Estimated by a model fitted to DFT

ML-predicted r2SCAN+rVV10 run on cubic holmium monotelluride (100) covered by perovskite Ti₃AlC(100) finished: work of separation = 2.25 J/m²
ML-predicted r2SCAN+rVV10 run on cubic rubidium hexachlorotellurate (100) covered by rhombohedral KNdS₂(0001) finished: work of separation = 0.51 J/m²
ML-predicted r2SCAN+rVV10 run on trigonal IrGe₄(101̄1) covered by cubic hafnium nitride (100) finished: work of separation = 2.36 J/m²
ML-predicted r2SCAN+rVV10 run on monoclinic cobalt monogermanide (001) covered by cubic dititanium carbide (111) finished: work of separation = 4.57 J/m²
ML-predicted r2SCAN+rVV10 run on hexagonal rhenium(101̄1) covered by hexagonal ZrNi₃(101̄0) finished: work of separation = 5.59 J/m²
ML-predicted r2SCAN+rVV10 run on hexagonal tungsten diselenide (0001) covered by hexagonal LaCu₂(101̄0) (remark: this method failed a lab check: work of separation) finished: work of separation = 1.02 J/m²
ML-predicted r2SCAN+rVV10 run on cubic barium selenide (100) covered by cubic yttrium nitride (100) finished: work of separation = 0.54 J/m²
ML-predicted r2SCAN+rVV10 run on hexagonal indium nitride (0001)A covered by tetragonal hafnium oxide (101) finished: work of separation = 1.88 J/m²